Output of a DFT surrogate for real and hypothetical materials (not calculations):

| formula | method | remark | Schottky barrier to the conduction band [eV] |
|---|---|---|---|
| tetragonal WSi<sub>2</sub>(101) deposited on TiO<sub>2</sub>(110) (P4<sub>2</sub>/mnm) | ML-r2SCAN+rVV10 with HSE06 band edges | this method failed a lab check | 0.41 |
| I4/m Ti5Te4(100) on P63/mmc MoS2(0001) | ML-r2SCAN+rVV10 with HSE06 band edges | this method failed a lab check | 0.35 |
| Fm-3m Ac(111) on P4/mmm TlAlF4(001) | ML-r2SCAN+rVV10 with HSE06 band edges | this method failed a lab check | 0.87 |
| hexagonal ZrNi<sub>3</sub>(10-10) deposited on zircon-type HfSiO<sub>4</sub>(110) | ML-r2SCAN+rVV10 with HSE06 band edges | this method failed a lab check | 2.24 |